Estimated by a model fitted to DFT

Calculations on the first-neighbour pair formed by Te on the N sublattice and the N-on-O substitution in sinoite (Si2N2O) with surrogate HSE06 yield a binding energy for all-neutral constituents of 4.06 eV.

With estimated HSE06, we obtain for P on N's site next to interstitial Co in hexagonal GaN (remark: shallow levels aren't counted) a transition level above valence band (+3/+2) of 0.33 eV.

With ML-predicted HSE06, we obtain for a complex of Nb on the Si sublattice and Li occupying one Si site at nearest-neighbour separation in beta-Si3N4 in P63/m (remark: shallow levels aren't counted) a transition level above valence band (+1/0) of 0.29 eV.

With estimated HSE06, we obtain for In on the Be sublattice directly beside Mg on the Be sublattice in α-BeO a binding energy of the complex formed via In_Be(-1) + Mg_Be(-2) → In_Be–Mg_Be(-3) of 0.48 eV.

With surrogate HSE06, we obtain for the nearest-neighbour pair of a single Se atom replacing P and the F-on-P substitution in zinc-blende GaP in F-43m (remark: shallow levels aren't counted) a transition level above valence band (+3/+1) of 0.55 eV.

With ML-predicted HSE06, we obtain for Nb substituting for Ge next to a Ni atom at an interstitial site in rutile GeO2 in P42/mnm (remark: shallow levels aren't counted) a transition level above valence band (+3/+2) of 1.48 eV.

With surrogate HSE06, we obtain for Li on the Ti sublattice adjacent to Ga occupying one Ti site in anatase TiO2 in I41/amd (remark: shallow levels aren't counted) a transition level above valence band (-1/-2) of 1.41 eV.

With surrogate HSE06, we obtain for the Cu interstitial with the P_Si substitutional defect as its nearest neighbour in α-quartz SiO2 in P3221 (remark: shallow levels aren't counted) a transition level for +3/+2 relative to the VBM of 0.64 eV.

With ML-estimated HSE06, we obtain for the 1NN complex of the Al_Hf substitutional defect with a vacancy on the Hf sublattice in monoclinic HfO2 in P21/c a charge-conserving binding energy for Al_Hf(-1) + v_Hf(-2) → Al_Hf–v_Hf(-3) of 0.76 eV.

Calculations on interstitial Al next to interstitial Fe in θ-Al2O3 with ML-estimated HSE06 yield a binding energy of the -1 complex of 1.13 eV.

With surrogate HSE06, we obtain for Be on Si's site next to Pd on Si's site in silicon (remark: shallow levels aren't counted) a transition level for 0/-1 relative to the VBM of 0.77 eV.

With surrogate HSE06, we obtain for I on the O sublattice next to one La atom in place of a host Hf atom in zircon-type HfSiO4 a binding energy (positive if they attract) (between neutral defects) of 6.23 eV.